Estimates, from a fitted model

For each compound: ML-estimated bandgap [eV]; ML-estimated Debye temperature Θ_D [K]; ML-estimated static dielectric constant; ML-estimated bulk modulus [GPa]; ML-estimated heat conductivity [W/(m K)]
Cs1.92Rb0.08Ge2S5: 3.11 160 7.5 14 0.83
CdCs4I6: 4.22 96 6.1 10 0.368
Bi2SI1.94F0.06O11: 3.77 230 21 47 0.86
K10Sr4Sn4Te17: 1.47 140 10 16 0.65
AlZn2AgTe4: 1.99 200 10 47 1.83
tetragonal CrTa0.1Nb0.9O4 (P4_2/mnm, no. 136): 2.45 600 21 180 3.87
monoclinic ClHg3IO2 (C2/m, no. 12): 2.34 120 12 43 0.66
Bi6O25Te2W6: 2.00 270 43 67 1.46
GaP0.15Sb0.85 (F-43m): 0.79 280 16 62 7.7
NaLiZnSe2: 2.66 270 11 37 1.70
NiRh2PbO6: 0.54 360 18 190 3.49
Bi2S0.23Se2.77: 0.49 180 90 41 0.77
Ba0.56Sm0.44FeO3: 1.21 440 30 150 5.1
BaPr0.25Nd0.75CuS3: 2.18 270 14 57 0.99
In0.26Ga1.74HgSe4: 1.88 200 13 40 1.12
Y1.7Sc0.3Na0.3O2.92: 5.82 500 18 140 2.59